Output of a DFT surrogate for real and hypothetical materials.

We ran ML-r2SCAN+rVV10 on BL CoNiSe4 (remark: this method failed a lab check) and found that its separation work is 0.69 J/m2.
We ran ML-r2SCAN+rVV10 on BL Zn3Si4O10(OH)2 (remark: this method failed a lab check) and found that its separation work is 0.27 J/m2.
When BL RhSe is calculated with ML-r2SCAN+rVV10 (remark: this method failed a lab check), the separation work is 0.54 J/m2.
We ran ML-r2SCAN+rVV10 on BL AgAlP2Se6 (remark: this method failed a lab check) and found that its separation work is 0.26 J/m2.